# Properties predicted by machine learning for materials that may not exist (not calculations)

monoclinic Al2O3(100) on a Bi2MoO6(110) substrate
functional: ML-r²SCAN+rVV10 with HSE06 band edges
VBO (Al2O3 − Bi2MoO6): -0.34 eV

triclinic Pu2Rb3Sb2Se9U (space group #1)
functional: ML-r²SCAN+rVV10
effective mass of a hole (m*_h): 13.6 m_e

orthorhombic Ag5As3IrPd5Te12 (space group #36)
functional: ML-r²SCAN+rVV10
formation energy: -0.17 eV per atom

Na2CaSi5O12 (space group P2/c), Si on Ca's site
functional: ML-HSE
remark: further charges may be stable
(+/0) defect level above the top of the valence band: 4.21 eV

amorphous Al81Hf10Si9 oxide
functional: ML-r²SCAN+rVV10
remark: a learned potential made the glass
elastic modulus: 151 GPa

amorphous Fe-P-W (11 at.% P and 9 at.% W, balance Fe)
functional: ML-r²SCAN
remark: a learned potential made the glass; the modulus is about 15% above a fully relaxed glass's
elastic modulus: 153 GPa

tetragonal CdNbNi6 (space group #123), (112) surface
functional: ML-r²SCAN
work function Φ: 4.74 eV

YHf2SiAgPd (space group I4/mmm)
functional: ML-r²SCAN
predicted VBM–CBM gap: 0.00 eV

Na2CaNpO4 (space group P2/m)
functional: ML-HSE06, on the structure from r²SCAN+U
ε_∞: 3.35

amorphous S-Ge-Ga (22 at.% Ge and 21 at.% Ga, balance S)
functional: ML-r²SCAN+D3
remark: a learned potential made the glass
formation energy per atom (ΔE_f): -0.46 eV per atom

monoclinic sodium cyanide (NaCN) (space group #12)
functional: an ML model of an optimally tuned hybrid
predicted VBM–CBM gap: 8.34 eV

Ni3B(010)/PrNbO4(22-1) interface
functional: ML-r²SCAN+rVV10 with HSE06 band edges
remark: this method failed a lab check; 4f levels left out
n-SBH: 1.44 eV